ML-r²SCAN+rVV10 predicts that amorphous silicon tungsten oxynitride (W/(Si+W) = 0.11, N/(N+O) = 0.55) (remark: a learned potential made the glass) has a density of 3.55 g/cm³.

ML-r2SCAN meta-GGA gives amorphous Ni₀.₆₂N₀.₃₈ (remark: a learned potential made the glass) a density of 6.49 g/cm³.

ML-r²SCAN+rVV10 predicts that amorphous boron silicon lanthanum oxynitride (Si/(B+Si+La) = 0.33, La/(B+Si+La) = 0.1, N/(N+O) = 0.24) (remark: a learned potential made the glass) has a density of 2.73 g/cm³.

ML-r²SCAN+rVV10 predicts that amorphous Sn48Bi32P20 oxide (remark: a learned potential made the glass) has a density of 6.44 g/cm³.

ML-r2SCAN meta-GGA predicts that amorphous Co₀.₈B₀.₁₇C₀.₀₃ (remark: a learned potential made the glass) has a density of 8.40 g/cm³.

ML-r²SCAN+rVV10 gives amorphous Ta₀.₈₂Ti₀.₁₈O₂.₄₁ (remark: a learned potential made the glass) a density of 7.01 g/cm³.

ML-r2SCAN meta-GGA predicts that amorphous Co₀.₆₄Ni₀.₀₅B₀.₃₁ (remark: a learned potential made the glass) has a density of 8.07 g/cm³.

ML-r²SCAN+rVV10 gives amorphous Ti87Zr13 oxide (remark: a learned potential made the glass) a density of 4.17 g/cm³.

ML-r²SCAN+rVV10 predicts that amorphous Zr₀.₇₅B₀.₁₃Hf₀.₁₂O₁.₉₃₅ (remark: a learned potential made the glass) has a density of 5.71 g/cm³.

ML-r²SCAN+rVV10 predicts that amorphous silicon calcium oxynitride (Ca/(Si+Ca) = 0.09, N/(N+O) = 0.52) (remark: a learned potential made the glass) has a density of 2.77 g/cm³.

ML-r2SCAN meta-GGA gives amorphous Mo₀.₃₄Si₀.₄B₀.₂₆ (remark: a learned potential made the glass) a density of 6.29 g/cm³.

ML-r2SCAN meta-GGA predicts that amorphous Ni₀.₈₃Hf₀.₀₉B₀.₀₈ (remark: a learned potential made the glass) has a density of 9.88 g/cm³.

ML-r2SCAN meta-GGA gives amorphous Al₀.₄₂Fe₀.₂₉B₀.₂₉ (remark: a learned potential made the glass) a density of 4.58 g/cm³.

ML-r²SCAN+rVV10 gives amorphous Sn₀.₇₅Zn₀.₁₈Al₀.₀₇O₁.₇₈₅ (remark: a learned potential made the glass) a density of 6.30 g/cm³.

ML-r²SCAN+rVV10 gives amorphous Te73K13S14 oxide (remark: a learned potential made the glass) a density of 4.99 g/cm³.

ML-r²SCAN+rVV10 predicts that amorphous Ge₀.₅P₀.₁₅S₀.₃₅ (remark: a learned potential made the glass) has a density of 3.81 g/cm³.

ML-r²SCAN+rVV10 predicts that amorphous Sn₀.₇₆Nb₀.₂Zn₀.₀₄O₂.₀₆ (remark: a learned potential made the glass) has a density of 6.12 g/cm³.

ML-r2SCAN meta-GGA predicts that amorphous Mg₀.₇W₀.₁₅B₀.₁₅ (remark: a learned potential made the glass) has a density of 3.78 g/cm³.

ML-r²SCAN+rVV10 gives amorphous In₀.₈₁Si₀.₁₉ (remark: a learned potential made the glass) a density of 6.12 g/cm³.

ML-r²SCAN+rVV10 gives amorphous Ge₀.₂₈Si₀.₄₇Te₀.₂₅ (remark: a learned potential made the glass) a density of 4.26 g/cm³.

ML-r²SCAN+rVV10 predicts that amorphous B60In33Ti7 oxide (remark: a learned potential made the glass) has a density of 4.08 g/cm³.

ML-r2SCAN meta-GGA gives amorphous Fe72Zr14Hf14 (remark: a learned potential made the glass) a density of 8.84 g/cm³.

ML-r²SCAN+rVV10 gives amorphous Al54Hf27Si19 oxynitride with 50% N (remark: a learned potential made the glass) a density of 5.32 g/cm³.

ML-r²SCAN+rVV10 predicts that amorphous Ta₀.₆Y₀.₂₆Si₀.₀₈Ti₀.₀₆O₂.₁₇ (remark: a learned potential made the glass) has a density of 6.69 g/cm³.